Surrogate-model predictions

crystal	theory	remark	work of separation [J m-2]
Pm-3m Sc3InN(111) on P-3m1 Ta2C(01-11)	surrogate r2SCAN+rVV10	-	3.61
Pt (111) (Fm-3m)/LaPd3 (110) (Pm-3m) interface	surrogate r2SCAN+rVV10	-	3.43
zinc blende-type BN (110) covered by Pd (001)	surrogate r2SCAN+rVV10	this method failed its lab check	1.85
R-3m Bi(01-12) on Fm-3m Rh2P(110)	surrogate r2SCAN+rVV10	-	1.94
Im-3m K(110) on P6/mmm TaB2(10-11)	surrogate r2SCAN+rVV10	-	0.97
ZrRh3 (111) (Pm-3m)/ScPO4 (110) (I41/amd) interface	surrogate r2SCAN+rVV10	this method failed a lab check: work of separation	1.47
Fd-3m PrMg2(100) on P63/mmc Mg(10-10)	surrogate r2SCAN+rVV10	-	1.58
P63/mmc Mg(10-10) on I-42d AgAlTe2(101)	surrogate r2SCAN+rVV10	this method failed a lab check: work of separation	0.94
P-3m1 Cs2PtC2(10-10) on P-3m1 Ba5Nb4O15(0001)	surrogate r2SCAN+rVV10	-	0.52
Cmcm Pd3Te2(010) on P63/mmc BN(0001)	surrogate r2SCAN+rVV10	this method failed a lab check: work of separation	0.43
Y-terminated YB2 (11−21) covered by Rh (111)	surrogate r2SCAN+rVV10	this method has passed no lab check, and failed one on pairs that react	3.52
Pnma Ca2SiO4(110) on P63mc ZnO(10-10)	surrogate r2SCAN+rVV10	-	1.07
TaB (001) (Cmcm)/ZrSi2 (001) (Cmcm) interface	surrogate r2SCAN+rVV10	-	3.93
Ag (100) (Fm-3m)/CaTe (100) (Fm-3m) interface	surrogate r2SCAN+rVV10	this method failed a lab check: work of separation	0.84
CoSn2 (101) (I4/mcm)/YB2 (10-10) (P6/mmm) interface	surrogate r2SCAN+rVV10	-	2.79
Tm (10-10) (P63/mmc)/LuIr2 (111) (Fd-3m) interface	surrogate r2SCAN+rVV10	-	4.33
Cu3Ge (001) (Pmmn)/NaN3 (11-20) (R-3m) interface	surrogate r2SCAN+rVV10	this method failed a lab check: work of separation	0.45
LaGa2 (0001) (P6/mmm)/MoN (11-20) (P63mc) interface	surrogate r2SCAN+rVV10	-	2.7
Co (110) (Fm-3m)/Sc2Te3 (001) (Fddd) interface	surrogate r2SCAN+rVV10	this method failed a lab check: work of separation	1.51
Nb3B4 (001) (Immm)/Bi4Se3 (0001) (R-3m) interface	surrogate r2SCAN+rVV10	-	2.52
Ag2SiO3 (001) (P212121)/TiS3 (001) (P21/m) interface	surrogate r2SCAN+rVV10	-	0.51
Co (100) (Fm-3m)/Ag2BaSnS4 (001) (I222) interface	surrogate r2SCAN+rVV10	this method failed a lab check: work of separation	2.12
AlPO4 (10−12) covered by Na (110)	surrogate r2SCAN+rVV10	this method failed a lab check: a work of adhesion's change between two substrates	0.85
Zr (0001) (P63/mmc)/CuInSe2 (101) (I-42d) interface	surrogate r2SCAN+rVV10	this method failed a lab check: work of separation	2.87